Estimates for ideal, clean interfaces

1. beryllium(0001)/rock salt-structured sodium fluoride (001) interface: ML-predicted r²SCAN+rVV10 (remark: this method failed a lab check: a work of adhesion's change between two substrates) W_sep 0.31 J/m2